Rough figures, taken from calculations and perturbed at random

Task: estimate the approximate HSE06 result for a Mg_Hf substitution paired with substitutional Y on the Hf sublattice in HfZrO4 [Pc] (an ordered alloy) (remark: Mg_Hf–Y_Hf can rearrange into a lower defect).
Answer: 0/-1 thermodynamic level (from VBM) 0.6 eV